Estimates for ideal, clean interfaces

- rhombohedral BaTiF6 (11-20) with a cubic La (111) overlayer: surrogate r2SCAN+rVV10 (remark: this method failed a lab check: work of separation) work of separation 1.16 J/m²
- P-43m Cu3TaTe4(110) on Fd-3m ZnGa2O4(110): surrogate r2SCAN+rVV10 work of separation 0.99 J/m²
- tetragonal LuVO4 (100) with a tetragonal CuAu (110) overlayer: surrogate r2SCAN+rVV10 (remark: this method failed a lab check: work of separation) work of separation 0.81 J/m²
- zinc-blende BeTe (100) with a hexagonal WSe2 (0001) overlayer: surrogate r2SCAN+rVV10 work of separation 0.34 J/m²
- orthorhombic OsP2 (001) with a hexagonal NiSb (0001) overlayer: surrogate r2SCAN+rVV10 (remark: this method failed a lab check: work of separation) work of separation 3.06 J/m²
- fcc Ac (100) with an orthorhombic Ir2Si (100) overlayer: surrogate r2SCAN+rVV10 work of separation 4.19 J/m²
- orthorhombic NiSi (011) with a hexagonal Mg (10-10) overlayer: surrogate r2SCAN+rVV10 work of separation 2.63 J/m²
- ε-Cu15Si4 (110) with a hexagonal YB2 (11-20) overlayer: surrogate r2SCAN+rVV10 work of separation 3.34 J/m²